Estimates, from a fitted model

# ML-estimated bandgap [electronvolts]; ML-estimated formation enthalpy per atom [eV/atom]
FeSi$_4$As$_4$ is 0.91, -0.21
Te$_3$As$_2$Se$_{10}$ is 1.23, -0.04
Ga$_2$Zn$_2$Se$_5$ (R3m) is 2.29, -0.76
Ca$_{0.04}$Ba$_{0.96}$HOI is 4.96, -2.1
Sn$_6$SrN$_8$ (Imm2) is 1.64, -0.17
BaHgSiS4 is 3.36, -1.2
H6.95F0.05SIO10 (P-1) is 4.09, -0.9
Ba$_5$Ga$_2$Se$_{3.2}$Te$_{4.8}$ is 1.71, -1.6
Ga$_{0.9}$In$_{0.1}$As$_{0.079}$Sb$_{0.921}$ is 0.61, -0.21
MgVSe3 is 0.69, -1.0
Ga$_{0.59}$In$_{0.41}$P (F-43m) is 2.02, -0.45
ZnIn2Se0.63Te3.37 is 1.47, -0.51
FeCoO$_3$ is 1.49, -1.5
BiCoO$_9$W$_2$ is 2.27, -1.9
RbSe is 1.89, -1.1
CrTlTe$_2$ is 0.08, -0.38
AgSb$_{0.01}$P$_{0.99}$S$_3$ is 2.31, -0.28
Cu$_2$Zn$_{0.48}$Cd$_{0.52}$SnS$_4$ is 1.39, -0.55
Na2ZnSi2S5.4Se0.6 (Cc) is 3.61, -1.1
Dy2Al3Ag3S3O6 is 2.80, -2.4
CdSnAg$_2$S$_4$ is 1.82, -0.43
In$_{0.02}$Al$_{0.98}$P is 2.49, -0.80
La0.39Y0.61H3 is 2.28, -0.62
Lu1.2Gd0.8O3 (Ia-3) is 5.50, -3.9
Tb$_4$Ti$_{0.9}$Ni$_{0.1}$Se$_4$O$_4$ is 0.27, -2.9
Li$_{0.776}$H$_{0.194}$Ga$_{1.98}$O$_4$ is 4.67, -2.2
Bi$_2$Ge$_{0.27}$Si$_{0.73}$O$_5$ is 3.60, -1.9
LiTa$_{2.5}$I$_{0.5}$Bi$_4$O$_{12}$ is 3.31, -2.1
YAs$_2$ is 0.60, -1.0
Sn$_{0.35}$Te$_{0.88}$Pb$_{0.12}$Se$_{0.65}$ is 0.79, -0.24
AsC0.05F4.95 is 7.49, -2.2
InKAs$_2$H$_2$O$_8$ is 4.27, -1.6